Machine-learned estimates follow: all values approximate what the named method would give, and none is a calculation or measurement. Some random noise has been added.

The surrogate r2SCAN functional places the segregation energy per dopant atom for Au at an interstitial site at the interface of Tl (hcp) on SiGe(001) (remark: an idealized interface) at -2.8 eV.
Result for a substitutional C atom placed at the Hf3Ge2-on-Ge(110) interface (remark: an idealized interface), surrogate r2SCAN level, segregation energy: -2.2 eV.
System: the Cu interstitial taken up by an empty O lattice site in rutile GeO2; functional: surrogate HSE06; pair stabilization energy (energy saved by combining two neutral defects into a neutral complex): 2.2 eV.
Note on Cr(110) on rock salt-type VN(110) with 8.4e14 atoms/cm² of S trapped beneath the film (remark: this method has passed no lab check, and failed one on pairs that react): relaxed work of separation with surrogate r2SCAN+rVV10 is 1.1 J/m2.
If you need the neutral-pair binding energy (positive when the pair is more stable than its separate neutral parts) for Na at a site normally held by Al paired with a single Pd interstitial at nearest-neighbour distance in AlN, surrogate HSE06 gives 5.6 eV.
For a system consisting of Sc at an interstitial site at the interface of Ge(110) with an overlayer of Ni2Si (Co2Si type) (remark: an idealized interface), the surrogate r2SCAN bulk-to-interface transfer energy (dopant energy at the best interface site minus that in the semiconductor) is about -2.5 eV.
According to surrogate HSE06, the pairing energy (isolated neutral defects minus neutral pair, positive if bound) for a single C interstitial directly beside one Ti atom in an interstitial position in GaAs equals 2.6 eV.
Next is the IrGe/Ge(110) heterointerface hosting one Si atom in place of a host Ge atom (remark: an idealized interface), where surrogate r2SCAN puts the segregation energy (dopant energy at the best interface site minus that inside the semiconductor) at about -0.77 eV.
In surrogate HSE06, the pair binding strength (energy by which the neutral pair lies below its separate neutral constituents) associated with the nearest-neighbour configuration of substitutional N on the O site and Na on the Sc sublattice in Sc2O3 (Ia-3) is 0.8 eV.
In surrogate r2SCAN, the segregation energy (minimum dopant energy over interface sites minus its energy within the semiconductor) associated with B on a host lattice site at an interface site in the amorphous Ta0.7La0.3O2.2/Si(001) stack (remark: an idealized interface; a learned potential made the glass) is -0.7 eV.
What does surrogate r2SCAN give for the interface segregation energy (lowest-energy interface site minus semiconductor bulk site) of interstitial F at the boundary between SiGe(001) and a film of amorphous Dy0.9Si0.1O1.55 (remark: an idealized interface; a learned potential made the glass)? about -3.5 eV.
Result for the B interstitial at the interface of Si(001) with an overlayer of La (remark: an idealized interface), surrogate r2SCAN level, interfacial segregation energy: -3.7 eV.
Surrogate r2SCAN segregation energy (negative when the best interface site is more stable than a site inside the semiconductor) for interstitial Mo at the plane of contact between Sr and Si(110) (remark: an idealized interface): -1.12 eV.
